* MgZn4S5 (space group Imm2), (010) surface, from the bulk band edges: ML-HSE06 ionization potential 6.87 eV